At the ML-r²SCAN+rVV10 level, Mg5Se3S2 (P6_3/mmc) shows a formation energy per atom of -1.55 eV atom⁻¹. At the ML-r²SCAN level, ZnSmCrS4 (Imm2) (at 300 K) shows a κ_lat without phonon-isotope scattering of 5.0 W m⁻¹ K⁻¹.